an ML model of a dielectric-dependent hybrid + SOC gives the β-(AlₓGa₁₋ₓ)₂O₃ (x = 0.375)–β-(AlₓIn₁₋ₓ)₂O₃ (x = 0.75) heterointerface, strained to β-AlGaO₃ (−201) (remark: this method failed a lab check) a valence-band edge of β-Al₀.₇₅Ga₁.₂₅O₃ above that of β-Al₁.₅In₀.₅O₃ of -0.2 eV.
an ML model of a dielectric-dependent hybrid + SOC predicts that the NaNbO₃–PbTiO₃ heterointerface, strained to LSAT (001) (remark: this method failed a lab check) has a valence-band edge of NaNbO₃ above that of PbTiO₃ of -1.4 eV.
an ML model of a dielectric-dependent hybrid + SOC gives the KTaₓNb₁₋ₓO₃ (x = 0.25)–CaTiO₃ heterointerface, strained to Ba₀.₅Pb₀.₅SnO₃ (001) (remark: this method failed a lab check) a valence-band edge of KTa₀.₂₅Nb₀.₇₅O₃ above that of CaTiO₃ of 0.0 eV.
an ML model of a dielectric-dependent hybrid + SOC predicts that the LaₓBi₁₋ₓInO₃ (x = 0.5)–BaSnₓTi₁₋ₓO₃ (x = 0.25) heterointerface, strained to KNbO₃ (001) (remark: this method failed a lab check) has a valence-band edge of La₀.₅Bi₀.₅InO₃ above that of BaSn₀.₂₅Ti₀.₇₅O₃ of 0.9 eV.